{"compound": "monoclinic Na3TaO4", "space_group": "P2/c", "system": "W atom occupying a Ta lattice site", "method": "ML-HSE", "remark": "further charges may be stable", "transition level above valence band (0/-1) [eV]": 5.14}
{"compound": "orthorhombic ordered In0.5Ga0.5N", "space_group": "Pmc21", "system": "Cu atom occupying a Ga lattice site", "method": "ML-HSE", "remark": "further charges may be stable", "transition level above valence band (0/-1) [eV]": 0.85}
{"compound": "monoclinic P3N5", "space_group": "C2/c", "system": "C atom occupying a N lattice site", "method": "ML-r2SCAN with HSE06 band edges", "remark": "further charges may be stable", "transition level above valence band (0/-1) [eV]": 1.64}
{"compound": "orthorhombic BaCu2TiS4", "space_group": "I222", "system": "K atom occupying a Ba lattice site", "method": "ML-HSE", "remark": "further charges may be stable", "transition level above valence band (0/-1) [eV]": 0.05}
{"compound": "trigonal CdMg2S3", "space_group": "P-3m1", "system": "Co atom occupying a Mg lattice site", "method": "ML-r2SCAN with HSE06 band edges", "remark": "further charges may be stable", "transition level above valence band (0/-1) [eV]": 2.28}
{"compound": "Au2(SeO3)2(SeO4)", "space_group": "Cmc21", "system": "Cd on Au's site", "method": "ML-HSE", "remark": "further charges may be stable", "transition level above valence band (0/-1) [eV]": 1.01}
{"compound": "triclinic ordered GeSe0.75S0.25", "space_group": "P-1", "system": "Pt atom occupying a Ge lattice site", "method": "ML-r2SCAN+rVV10 with HSE06 band edges", "remark": "further charges may be stable", "transition level above valence band (0/-1) [eV]": 0.69}
{"compound": "cubic TiAuIn", "space_group": "F-43m", "system": "Tl atom occupying an Au lattice site", "method": "ML-r2SCAN+rVV10 with HSE06 band edges", "remark": "further charges may be stable", "transition level above valence band (0/-1) [eV]": 0.28}
{"compound": "Sr(ScF4)2", "space_group": "C2/m", "system": "Sc vacancy", "method": "ML-HSE", "remark": "further charges may be stable", "transition level above valence band (0/-1) [eV]": 1.70}
{"compound": "SrS3", "space_group": "P-421m", "system": "As on S's site", "method": "ML-r2SCAN+rVV10 with HSE06 band edges", "remark": "further charges may be stable", "transition level above valence band (0/-1) [eV]": 1.23}
{"compound": "FeSbS", "space_group": "P21/c", "system": "Sb vacancy", "method": "ML-r2SCAN with HSE06 band edges", "remark": "further charges may be stable", "transition level above valence band (0/-1) [eV]": 0.79}
{"compound": "triplite LiFe(SO4)F", "system": "F-on-Li antisite", "method": "ML-r2SCAN with HSE06 band edges", "remark": "further charges may be stable", "transition level above valence band (0/-1) [eV]": 2.08}
{"compound": "hexagonal V6O13(TeO3)2", "space_group": "P63/m", "system": "native Te interstitial", "method": "ML-DD-RSH-CAM", "remark": "further charges may be stable", "transition level above valence band (0/-1) [eV]": 3.13}
{"compound": "orthorhombic MgSO4", "space_group": "Cmcm", "system": "Cu atom occupying a Mg lattice site", "method": "ML-HSE", "remark": "further charges may be stable", "transition level above valence band (0/-1) [eV]": 3.82}
{"compound": "rhombohedral Ba2MgSe6O6N6", "space_group": "R-3", "system": "N-site vacancy", "method": "ML-HSE", "remark": "further charges may be stable", "transition level above valence band (0/-1) [eV]": 2.32}
{"compound": "CaSc2Se4", "space_group": "Cmcm", "system": "Ca on Sc's site", "method": "ML-DD-RSH-CAM", "remark": "further charges may be stable", "transition level above valence band (0/-1) [eV]": 0.03}
{"compound": "Ru3SeS5", "space_group": "Pmn21", "system": "N on S's site", "method": "ML-HSE", "remark": "further charges may be stable", "transition level above valence band (0/-1) [eV]": 0.61}
{"compound": "orthorhombic Sr2GeO3", "space_group": "Cmc21", "system": "Cl atom occupying an O lattice site", "method": "ML-r2SCAN with HSE06 band edges", "remark": "further charges may be stable", "transition level above valence band (0/-1) [eV]": 2.39}
{"compound": "hexagonal Li2Se2", "space_group": "P63/mmc", "system": "N atom occupying a Se lattice site", "method": "ML-r2SCAN with HSE06 band edges", "remark": "further charges may be stable", "transition level above valence band (0/-1) [eV]": 0.95}
{"compound": "Zn3Se2S", "space_group": "Cc", "system": "Li on Zn's site", "method": "ML-HSE", "remark": "further charges may be stable", "transition level above valence band (0/-1) [eV]": 0.06}
{"compound": "monoclinic In2ZrF6", "space_group": "C2/m", "system": "N atom occupying an In lattice site", "method": "ML-r2SCAN with HSE06 band edges", "remark": "further charges may be stable", "transition level above valence band (0/-1) [eV]": 1.76}
{"compound": "monoclinic BaSe2", "space_group": "C2/c", "system": "N atom occupying a Se lattice site", "method": "ML-r2SCAN+rVV10 with HSE06 band edges", "remark": "further charges may be stable", "transition level above valence band (0/-1) [eV]": 1.23}
{"compound": "MgF2", "space_group": "Pnma", "system": "Mg vacancy", "method": "ML-HSE", "remark": "further charges may be stable", "transition level above valence band (0/-1) [eV]": 1.76}
{"compound": "orthorhombic RbGd2CuTe4", "space_group": "Cmcm", "system": "Rb-on-Cu antisite", "method": "ML-HSE", "remark": "further charges may be stable", "transition level above valence band (0/-1) [eV]": 1.30}